# Surrogate-model predictions for possibly hypothetical materials (not simulated directly)

compound, theory, remark, result
InP–AlSb0.5625As0.4375 heterointerface on GaSb(001), ML-HSE06 with spin–orbit coupling, this method failed a lab check, conduction band step from InP to AlAs0.4375Sb0.5625 0.66 eV
In0.125Al0.0625Ga0.8125As–In0.5625Ga0.4375As0.125P0.875 heterointerface on GaAs(001), ML-HSE06 with spin–orbit coupling, this method failed a lab check, conduction band step from In0.125Al0.0625Ga0.8125As to In0.5625Ga0.4375As0.125P0.875 0.13 eV
Ga0.5625In0.4375As–In0.75Al0.125Ga0.125As0.0625P0.9375 heterointerface on Ge(110), ML-HSE06 with spin–orbit coupling, this method failed a lab check, conduction band step from In0.4375Ga0.5625As to In0.75Al0.125Ga0.125As0.0625P0.9375 0.33 eV
Zn0.25Cd0.75S0.3125Te0.6875–CdTe0.5Se0.5 heterointerface on CdSe0.6875Te0.3125(001), ML-HSE06 with spin–orbit coupling, this method failed a lab check, conduction band step from Zn0.25Cd0.75S0.3125Te0.6875 to CdSe0.5Te0.5 -0.16 eV
AlSb0.875As0.125–InAs heterointerface on InAs(110), ML-HSE06 with spin–orbit coupling, this method failed a lab check, conduction band step from AlAs0.125Sb0.875 to InAs -1.35 eV
Ge0.96875Si0.03125–GaSb0.1875As0.8125 heterointerface on GaAs(001), ML-HSE06 with spin–orbit coupling, this method failed a lab check, conduction band step from Si0.03125Ge0.96875 to GaAs0.8125Sb0.1875 -0.01 eV
ZnSe/Zn0.3125Mg0.6875Se on Si(110), ML-HSE06 with spin–orbit coupling, this method failed a lab check, conduction band step from ZnSe to Zn0.3125Mg0.6875Se 0.10 eV
In0.4375Al0.5625As0.5625P0.4375/Al0.0625Ga0.9375As0.375P0.625 on GaAs(110), ML-HSE06 with spin–orbit coupling, this method failed a lab check, conduction band step from In0.4375Al0.5625As0.5625P0.4375 to Al0.0625Ga0.9375As0.375P0.625 0.11 eV
Al0.875In0.125N–Ga0.9375In0.0625N heterointerface on Al0.3125Ga0.6875N(0001), ML-HSE06 with spin–orbit coupling, this method failed a lab check, conduction band step from In0.125Al0.875N to In0.0625Ga0.9375N -0.81 eV
InP–GaSb0.75As0.25 heterointerface on InP(110), ML-HSE06 with spin–orbit coupling, this method failed a lab check, conduction band step from InP to GaAs0.25Sb0.75 0.35 eV
In0.3125Al0.6875As0.1875P0.8125–Al0.5Ga0.5As0.1875P0.8125 heterointerface on In0.25Ga0.75As(001), ML-HSE06 with spin–orbit coupling, this method failed a lab check, conduction band step from In0.3125Al0.6875As0.1875P0.8125 to Al0.5Ga0.5As0.1875P0.8125 -0.09 eV
In0.1875Al0.8125As0.0625P0.9375–Cd0.0625Zn0.9375Se heterointerface on In0.1875Al0.8125As0.0625P0.9375(001), ML-HSE06 with spin–orbit coupling, this method failed a lab check, conduction band step from In0.1875Al0.8125As0.0625P0.9375 to Zn0.9375Cd0.0625Se 0.07 eV
In0.5Al0.25Ga0.25P–GaP0.125As0.875 heterointerface on GaAs(001), ML-HSE06 with spin–orbit coupling, this method failed a lab check, conduction band step from In0.5Al0.25Ga0.25P to GaAs0.875P0.125 -0.22 eV
In0.5625Ga0.4375As0.875P0.125–GaP0.1875As0.8125 heterointerface on In0.75Ga0.25As(001), ML-HSE06 with spin–orbit coupling, this method failed a lab check, conduction band step from In0.5625Ga0.4375As0.875P0.125 to GaAs0.8125P0.1875 0.23 eV
MgS0.125Se0.625Te0.25/InAs on InP(001), ML-HSE06 with spin–orbit coupling, this method failed a lab check, conduction band step from MgS0.125Se0.625Te0.25 to InAs -1.27 eV
Sn0.125Si0.875–Zn0.8125Mg0.1875S0.125Se0.875 heterointerface on GaAs(001), ML-HSE06 with spin–orbit coupling, this method failed a lab check, conduction band step from Si0.875Sn0.125 to Zn0.8125Mg0.1875S0.125Se0.875 0.33 eV